ML-r2SCAN gives La2Pt6Ge (space group C2/m) a reflectance (λ = 650 nm) of 56.5 %. ML-r2SCAN+rVV10 predicts that Sc5GeBi4 (space group I4/m) has a reflectance (λ = 650 nm) of 42.9 %. ML-r2SCAN predicts that Ca2Pd7Ga12 (space group P-3) has a reflectance (λ = 650 nm) of 67.2 %. ML-r2SCAN+rVV10 gives rhombohedral Y$_8$SeP$_3$Te$_3$ (space group #166) a reflectance (λ = 650 nm) of 27.6 %. ML-r2SCAN predicts that SiMg4Al (space group Pmma) has a reflectance (λ = 650 nm) of 69.6 %. ML-r2SCAN gives Sr5Au6 (space group Cmmm) a reflectance (λ = 650 nm) of 45.7 %. ML-r2SCAN gives Zn3SiNi4Pd3 (space group Immm) a reflectance (λ = 650 nm) of 62.9 %. ML-r2SCAN predicts that rhombohedral Mg$_4$Pd$_3$Au (space group #166) has a reflectance (λ = 650 nm) of 78.9 %. ML-r2SCAN predicts that ZrIrCu (space group Pnma) has a reflectance (λ = 650 nm) of 55.0 %. ML-r2SCAN gives monoclinic CaOsZn$_3$ (space group #12) a reflectance (λ = 650 nm) of 51.3 %. ML-r2SCAN predicts that tetragonal Ti$_3$Si$_2$As$_2$IrPd$_4$O$_{14}$ (space group #139) has a reflectance (λ = 650 nm) of 24.4 %. ML-r2SCAN predicts that tetragonal Th$_2$IrAgW (space group #123) has a reflectance (λ = 650 nm) of 56.6 %. ML-r2SCAN predicts that tetragonal IrGaAl$_2$ (space group #123) has a reflectance (λ = 650 nm) of 56.3 %. ML-r2SCAN predicts that tetragonal BaAuZnGe$_2$ (space group #119) has a reflectance (λ = 650 nm) of 46.2 %. ML-r2SCAN gives La6ON (space group R32) a reflectance (λ = 650 nm) of 63.0 %. ML-r2SCAN predicts that orthorhombic V$_3$HfC$_4$ (space group #65) has a reflectance (λ = 650 nm) of 47.3 %. ML-r2SCAN gives Sc3Cu9Te11Se2 (space group I4/mmm) a reflectance (λ = 650 nm) of 33.4 %. ML-r2SCAN gives triclinic Mg$_{12}$Al$_2$CoNi$_{15}$P$_{16}$ (space group #1) a reflectance (λ = 650 nm) of 42.8 %. ML-r2SCAN predicts that tetragonal ZnAg$_2$Ga (space group #123) has a reflectance (λ = 650 nm) of 77.4 %. ML-r2SCAN predicts that rhombohedral Ac$_2$Pt$_8$RhW (space group #160) has a reflectance (λ = 650 nm) of 60.2 %. ML-r2SCAN predicts that Ca2ScH3Au3 (space group I41/amd) has a reflectance (λ = 650 nm) of 48.2 %. ML-r2SCAN gives orthorhombic Ba$_2$Ca$_4$HfIr$_2$ (space group #63) a reflectance (λ = 650 nm) of 48.1 %. ML-r2SCAN gives rhombohedral Si$_3$Zn$_4$ (space group #166) a reflectance (λ = 650 nm) of 55.0 %. ML-r2SCAN predicts that monoclinic Mg$_6$Ir$_3$Ge (space group #12) has a reflectance (λ = 650 nm) of 51.6 %.